## Sc$_{6}$NS$_{5}$ (C2/m)
ML-DFT-r2SCAN results
Drude plasma energy ħΩ_p: 3.27 eV

## hafnium palladium platinum selenide Hf$_{3}$PdPt$_{3}$Se$_{5}$ (P2$_{1}$/m)
ML-DFT-r2SCAN results
Drude plasma energy ħΩ_p: 1.25 eV